According to ML-r²SCAN+rVV10, TlHoTe2 (space group R-3m, No. 166) has a formation enthalpy of -1.23 eV per atom.